Surrogate-model predictions

Formula; Space group; System; Method; Result
Si2N2O; Cmc21; B on Si's site next to S on N's site; ML-predicted HSE06 hybrid DFT; binding energy E_b ((B_Si–S_N)^2- formed from B_Si^- + S_N^-, positive if bound) -0.26 eV
cubic ZnTe; -; Sr atom occupying a Zn lattice site neighboring H in an interstitial position (Sr_Zn–H_i); surrogate HSE06 hybrid DFT; binding energy E_b (neutral pair from neutral constituents, positive if bound) 0.28 eV
2H-MoS2; P63/mmc, No. 194; N atom occupying a S lattice site neighboring Li in an interstitial position (N_S–Li_i); estimated HSE06 hybrid DFT; binding energy E_b (E_F at midgap, positive if bound) 0.88 eV
diamond-cubic Ge; -; substitutional Bi impurity neighboring O in an interstitial position (Bi_Ge–O_i); surrogate HSE06 hybrid DFT; binding energy E_b ((Bi_Ge–O_i)^+ formed from Bi_Ge^+ + O_i^0, positive if bound) 0.01 eV
wurtzite GaN; -; As atom occupying a Ga lattice site neighboring a Ge atom occupying a Ga lattice site (As_Ga–Ge_Ga); ML-predicted HSE06 hybrid DFT; binding energy E_b (E_F at midgap, positive if bound) -0.94 eV
monoclinic Ga2O3; -; Ca atom occupying a Ga lattice site neighboring Na in an interstitial position (Ca_Ga–Na_i); ML-HSE06 hybrid DFT; binding energy E_b ((Ca_Ga–Na_i)^0 formed from Ca_Ga^- + Na_i^+, positive if bound) 0.58 eV
α-quartz SiO2; -; Sc atom occupying a Si lattice site neighboring Fe in an interstitial position (Sc_Si–Fe_i); estimated HSE06 hybrid DFT; binding energy E_b ((Sc_Si–Fe_i)^0 formed from Sc_Si^- + Fe_i^+, positive if bound) 1.52 eV
monoclinic ZrO2; P21/c, No. 14; Cl atom occupying an O lattice site neighboring a Nb atom occupying a Zr lattice site (Cl_O–Nb_Zr); surrogate HSE06 hybrid DFT; binding energy E_b (neutral pair from neutral constituents, positive if bound) 1.07 eV
tetragonal SrTiO3; I4/mcm; Sn on Sr's site next to Zn on Ti's site; ML-estimated HSE06 hybrid DFT; binding energy E_b (E_F at midgap, positive if bound) 0.33 eV
bixbyite In2O3; -; Mo atom occupying an In lattice site neighboring H in an interstitial position (Mo_In–H_i); estimated HSE06 hybrid DFT; binding energy E_b (Fermi level at the host's own trapped hole's level, positive if bound) -0.93 eV
rutile SnO2; P42/mnm, No. 136; Hf atom occupying a Sn lattice site neighboring a Sb atom occupying a Sn lattice site (Hf_Sn–Sb_Sn); ML-predicted HSE06 hybrid DFT; binding energy E_b (neutral pair from neutral constituents, positive if bound) 0.07 eV
alpha-SnO; -; Cu atom occupying a Sn lattice site neighboring a Mg atom occupying a Sn lattice site (Cu_Sn–Mg_Sn); ML-HSE06 hybrid DFT; binding energy E_b ((Cu_Sn–Mg_Sn)^0 formed from Cu_Sn^0 + Mg_Sn^0, positive if bound) 0.23 eV
monoclinic HfO2; -; Mo atom occupying a Hf lattice site neighboring a W atom occupying a Hf lattice site (Mo_Hf–W_Hf); ML-estimated HSE06 hybrid DFT; binding energy E_b (neutral pair from neutral constituents, positive if bound) 0.05 eV
wurtzite BeO; -; C atom occupying an O lattice site neighboring a Ti atom occupying a Be lattice site (C_O–Ti_Be); ML-HSE06 hybrid DFT; binding energy E_b ((C_O–Ti_Be)^4+ formed from C_O^2+ + Ti_Be^2+, positive if bound) -1.48 eV
2H-AlN; -; Br atom occupying a N lattice site neighboring a Ti atom occupying an Al lattice site (Br_N–Ti_Al); surrogate HSE06 hybrid DFT; binding energy E_b ((Br_N–Ti_Al)^+ formed from Br_N^+ + Ti_Al^0, positive if bound) 1.62 eV
cubic ZnSe; -; Li atom occupying a Zn lattice site neighboring a P atom occupying a Zn lattice site (Li_Zn–P_Zn); estimated HSE06 hybrid DFT; binding energy E_b ((Li_Zn–P_Zn)^2- formed from Li_Zn^- + P_Zn^-, positive if bound) -0.19 eV
zinc-blende SiGe; F-43m; B on Si's site next to Cr on Si's site, an ordered alloy; estimated HSE06 hybrid DFT; binding energy E_b (E_F at the CBM, positive if bound) -0.14 eV
InGaZnO4; P2/m; Cd on Zn's site next to W on Ga's site, an ordered alloy; ML-HSE06 hybrid DFT; binding energy E_b ((Cd_Zn–W_Ga)^3+ formed from Cd_Zn^0 + W_Ga^3+, positive if bound) 0.1 eV
zinc-blende InP; F-43m; Be on In's site next to Sr on In's site; ML-estimated HSE06 hybrid DFT; binding energy E_b (neutral pair from neutral constituents, positive if bound) 0.83 eV
C; Fd-3m, No. 227; substitutional Pd impurity neighboring a substitutional Y impurity (Pd_C–Y_C); ML-predicted HSE06 hybrid DFT; binding energy E_b ((Pd_C–Y_C)^2+ formed from Pd_C^+ + Y_C^+, positive if bound) 4.37 eV
Hf1 O4 Zr1; Pc, No. 7; Al atom occupying a Hf lattice site neighboring a Si atom occupying a Zr lattice site (Al_Hf–Si_Zr), ordered alloy; surrogate HSE06 hybrid DFT; binding energy E_b ((Al_Hf–Si_Zr)^2+ formed from Al_Hf^+ + Si_Zr^+, positive if bound) 0.72 eV
2H-WS2; P63/mmc; Re on W's site next to Se on S's site; ML-predicted HSE06 hybrid DFT; binding energy E_b ((Re_W–Se_S)^- formed from Re_W^- + Se_S^0, positive if bound) -0.1 eV
alpha-quartz GeO2; P3121; Y on Ge's site next to interstitial Na; ML-predicted HSE06 hybrid DFT; binding energy E_b (Fermi level at the host's own trapped hole's level, positive if bound) -0.96 eV
MgO; Fm-3m; N on O's site next to Sr on Mg's site; surrogate HSE06 hybrid DFT; binding energy E_b (neutral pair from neutral constituents, positive if bound) 0.17 eV
cubic Sc2O3; Ia-3; Ag on Sc's site next to F on O's site; ML-HSE06 hybrid DFT; binding energy E_b ((Ag_Sc–F_O)^3- formed from Ag_Sc^2- + F_O^-, positive if bound) 0.56 eV
zinc-blende GaSb; F-43m, No. 216; C atom occupying a Sb lattice site neighboring a P atom occupying a Ga lattice site (C_Sb–P_Ga); ML-predicted HSE06 hybrid DFT; binding energy E_b (neutral pair from neutral constituents, positive if bound) 0.57 eV
cubic GaAs; -; Te atom occupying an As lattice site neighboring Ni in an interstitial position (Te_As–Ni_i); estimated HSE06 hybrid DFT; binding energy E_b (neutral pair from neutral constituents, positive if bound) 0.05 eV
cubic ZnS; -; W atom occupying a Zn lattice site neighboring a Zn vacancy (W_Zn–V_Zn); ML-estimated HSE06 hybrid DFT; binding energy E_b (neutral pair from neutral constituents, positive if bound) 3.64 eV
CuAu-I ordered InGaAs2; -; Al atom occupying an In lattice site neighboring a C atom occupying an As lattice site (Al_In–C_As), ordered alloy; ML-estimated HSE06 hybrid DFT; binding energy E_b (neutral pair from neutral constituents, positive if bound) -0.09 eV
alpha-Al2O3; R-3c, No. 167; C atom occupying an O lattice site neighboring Cu in an interstitial position (C_O–Cu_i); ML-HSE06 hybrid DFT; binding energy E_b ((C_O–Cu_i)^7+ formed from C_O^4+ + Cu_i^3+, positive if bound) -2.71 eV
cubic GaP; -; Br atom occupying a P lattice site neighboring a Cl atom occupying a P lattice site (Br_P–Cl_P); ML-predicted HSE06 hybrid DFT; binding energy E_b (neutral pair from neutral constituents, positive if bound) 0.51 eV
hexagonal La2O3; P-3m1, No. 164; Ta atom occupying a La lattice site neighboring an O vacancy (Ta_La–V_O); estimated HSE06 hybrid DFT; binding energy E_b ((Ta_La–V_O)^4+ formed from Ta_La^2+ + V_O^2+, positive if bound) 0.17 eV